Machine-learning estimates, not calculations

* Ti (P63/mmc), Se migration by the vacancy mechanism, hcp, on Ti's site, paired with a vacancy of Ti: ML-r2SCAN migration barrier 0.96 eV
* SnO (P4/nmm), S migration by the vacancy mechanism, tetragonal, on O's site, paired with a vacancy of O, charge 0: ML-estimated HSE06 migration barrier 2.2 eV
* α-quartz silicon dioxide (P3221), migration of the C interstitial, charge state +2: ML-predicted HSE06 migration barrier 1.77 eV
* β-gallia (C2/m), migration of the Co interstitial, charge state +2: ML-estimated HSE06 migration barrier 0.37 eV